Approximate values from a learned model for known or invented materials.

compound & symmetry & case & theory & remark & result \\
\hline
Al$_{7}$As$_{12}$Ga$_{4}$In & Cmc2$_{1}$ & - & ML-r2SCAN+rVV10 & - & G 42.3 GPa \\
ordered W$_{0.5}$Mo$_{0.5}$Se$_{2}$ & P$\bar{6}$m2 & Se interstitial migration, path: the easiest & ML-HSE06 on a learned potential's paths & - & E$_{m}$ 0.37 eV \\
Hf$_{7}$InN$_{10}$Zr$_{3}$ & P$\bar{1}$ & - & ML-DFT (r2SCAN) & - & predicted bandgap energy 0.00 eV \\
MnO$_{16}$P$_{4}$V$_{4}$ & P1 & - & ML-r2SCAN+U & - & effective mass of a hole (m*$_{h}$) 23.9 mₑ \\
AlSb$_{0.25}$As$_{0.75}$/InP on In$_{0.9375}$Ga$_{0.0625}$P(001) & - & - & ML-HSE06 + SOC & this method failed a lab check & hole barrier from AlAs$_{0.75}$Sb$_{0.25}$ into InP 0.29 eV \\
ClCs$_{3}$O$_{3}$Te & P3m1 & vanadium-on-Cs substitution & ML-r2SCAN with HSE06 band edges & further charges may be stable & ε(+/0) − E$_{v}$ 3.33 eV \\
Na$_{3}$O$_{3}$Sb & I$\bar{4}$3m & $\mathrm{N_{O}}$, in the growth that favours it most & ML-r2SCAN with HSE06 band edges & further charges may be stable & formation energy with the Fermi level at midgap 2.56 eV \\
InSe$_{6}$Y$_{3}$ & P6$_{3}$/m & - & ML-hybrid DFT (HSE06) & - & formation energy per atom -1.72 eV per atom \\
ClPSe$_{2}$Sr$_{4}$ & I4/mmm & - & ML-r2SCAN+rVV10 & - & m$_{e}$* 0.40 mₑ \\
a-Zr$_{0.6}$Ti$_{0.4}$O$_{2}$/Si interface & - & - & ML-r2SCAN with hybrid band edges, after melting in r2SCAN & this method failed a lab check & CBO (Zr$_{0.6}$Ti$_{0.4}$O$_{2}$ relative to Si) 0.52 eV \\
(001)-oriented Ge$_{2}$MnTiY surface & I$\bar{4}$m2 & - & ML-DFT (r2SCAN) & - & electron work function 2.77 eV \\
cubic PrN (100) on top of rhombohedral Bi$_{2}$Se$_{3}$ (0001) & - & - & ML-r2SCAN+rVV10 with HSE06 band edges & 4f levels left out & hole barrier from PrN into Bi$_{2}$Se$_{3}$ 0.93 eV \\
CdSiTe$_{3}$ & P$\bar{3}$1m & - & ML-hybrid DFT (HSE06) & - & predicted bandgap energy 0.69 eV \\
Sn (100)/LaOCl (001) (matlockite structure) & - & - & ML-r2SCAN+rVV10 with HSE06 band edges & - & φ$_{Bn}$ 1.75 eV \\
3C-SiC (100)–Rh$_{2}$Si interface & - & - & ML-DFT (r2SCAN) & - & specific interfacial energy 1.39 J/m2 \\
monolayer SnSe on VS2 & - & - & ML-r2SCAN+rVV10 & - & unrelaxed separation energy per unit area 0.42 J/m2 \\
(01$\bar{1}$2)-oriented Ba$_{2}$O$_{9}$SeSnSr$_{3}$ surface & P3m1 & - & ML-DFT (r2SCAN) & - & ionisation energy 3.92 eV \\
dysprosium zirconium scandium nitride DyZrScN$_3$ & P4mm & (103) face & ML-DFT (r2SCAN) & - & surface energy per unit area 1.40 J/m2 \\
cubic Si (110) on top of tetragonal SmSF (001), coincidence cell 2 & - & - & ML-r2SCAN+rVV10 with HSE06 band edges & 4f levels left out & hole barrier from Si into SmSF 1.88 eV \\
Al$_{4}$Hg$_{2}$NiS$_{9}$Zn$_{4}$ & I4$_{1}$/acd & temperature: 300 & ML-r2SCAN+rVV10 & - & isotropic average of the lattice thermal conductivity tensor at 300 K without isotopic disorder (phonon Boltzmann equation, r2SCAN meta-GGA) 1.93 W/m-K \\
Si2S3 & Pnma & - & ML-DFT (r2SCAN) & - & ε$_{elec}$ from r2SCAN 7.56 \\
BiFeO$_{24}$P$_{6}$Ti$_{2}$Zn$_{2}$ & R3 & - & ML-r2SCAN+U & - & predicted bandgap energy 2.39 eV \\
Bi$_{4}$Nb$_{11}$O$_{36}$Ru & P$\bar{1}$ & - & ML-DFT (r2SCAN) & - & predicted bandgap energy 1.28 eV \\
N$_{7}$ScTi$_{5}$Zr & Cm & - & ML-DFT (r2SCAN) & - & predicted bandgap energy 0.00 eV \\
(100)-oriented Fe$_{6}$La$_{12}$Mg surface & Im$\bar{3}$ & - & ML-DFT (r2SCAN) & - & electron work function 2.68 eV \\
RuV4S8 & P63/mmc & - & ML-r2SCAN+D4 & - & G 72 GPa \\
arsenene monolayer/Ta (110) & - & - & ML-r2SCAN+rVV10 with HSE06 band edges & this method failed a lab check & φ$_{Bn}$ 0.96 eV \\
Ti3Ga on β-Ga2O3(001) & - & - & ML-DFT (r2SCAN) & - & specific interfacial energy -2.47 J/m2 \\
(11$\bar{2}$0)-oriented AgCoF$_{3}$ surface & R$\bar{3}$c & from the bulk band edges & ML-r2SCAN+U & - & ionisation energy 6.52 eV \\
Cu$_{2}$FeMn$_{8}$ & C2/m & - & ML-hybrid DFT (HSE06) & - & predicted bandgap energy 0.00 eV \\
cubic ZnS (110) on top of cubic Si (100), coincidence cell 2 & - & - & ML-r2SCAN+rVV10 with HSE06 band edges & - & hole barrier from ZnS into Si -1.61 eV \\
a-Sc$_{2}$Ti$_{2}$O$_{7}$/Si$_{3}$Ge interface & - & - & ML-r2SCAN with hybrid band edges & a learned potential made the glass; this method failed a lab check & CBO (Sc$_{2}$Ti$_{2}$O$_{7}$ relative to Si$_{3}$Ge) 0.76 eV \\